Estimated by a model fitted to DFT

| crystal | method | remark | result |
|---|---|---|---|
| BaO2 (001) deposited on Ho2O2Se (0001) | ML-estimated r²SCAN+rVV10 | - | separation work 0.64 J/m2 |
| CaMoO4 (112) deposited on hexagonal CdS (11-20) | ML-estimated r²SCAN+rVV10 | - | separation work 0.66 J/m2 |
| CuPd (110) on top of ReB2 (10−10) | ML-estimated r²SCAN+rVV10 | this method has passed no lab check, and failed one on pairs that react | ideal work of separation (W_sep) 4.27 J/m2 |
| Sn (110) deposited on Ca (100) | ML-estimated r²SCAN+rVV10 | - | separation work 1.84 J/m2 |